Surrogate-model predictions

surrogate r²SCAN+rVV10 run on rhombohedral Zr3O(10-11) on top of tetragonal TaAs(103) finished: W_sep = 2.8 J m-2
surrogate r²SCAN+rVV10 run on cubic HfW2(100) on top of orthorhombic GeAsSe(001) (remark: this method failed a lab check: work of separation) finished: W_sep = 3.1 J m-2
surrogate r²SCAN+rVV10 run on Pm-3n Nb3Sn(110) on I4/mmm Ca4P2O(001) (remark: this method failed a lab check: work of separation) finished: W_sep = 2.1 J m-2
surrogate r²SCAN+rVV10 run on orthorhombic Mo2C(101) on top of trigonal HfTe2(0001) finished: W_sep = 1.6 J m-2
surrogate r²SCAN+rVV10 run on fcc Cu(100) on top of tetragonal Nb5Ge3(101) finished: W_sep = 3.1 J m-2
surrogate r²SCAN+rVV10 run on L10 NbIr(101) on top of hexagonal TaSi2(0001) finished: W_sep = 4.9 J m-2
surrogate r²SCAN+rVV10 run on tetragonal Hf2Si(101) on top of hexagonal Ti2GaC(0001) finished: W_sep = 3.8 J m-2
surrogate r²SCAN+rVV10 run on monoclinic ZrTe3(001) on top of tetragonal Zr5Te4(110) finished: W_sep = 0.8 J m-2